Task: estimate the ML-r2SCAN+rVV10 with HSE06 band edges result for a R-3m KHoS2(10-14)/I-42d CuGaS2(110) heterostructure, lattice match 2 (remark: 4f levels left out).
Answer: valence band offset ΔE_v (positive if lower in the substrate) -0.9 eV

Q: What does ML-r2SCAN+rVV10 with HSE06 band edges give for a P4/nmm WO3(001)/Fm-3m CaF2(111) heterostructure?
A: The valence band offset ΔE_v (positive if lower in the substrate) is 0.6 eV.

Q: What does ML-r2SCAN+rVV10 with HSE06 band edges give for P-4m2 InGaAs2(001) [zincblende (100)] on P-4m2 AlGaAs2(001) [zincblende (100)]?
A: The valence band offset ΔE_v (positive if lower in the substrate) is 0.3 eV.

Task: estimate the ML-r2SCAN+rVV10 with HSE06 band edges result for a Pnma TlAgTe(100)/Fd-3m Si(110) heterostructure, lattice match 4.
Answer: valence band offset ΔE_v (positive if lower in the substrate) 0.0 eV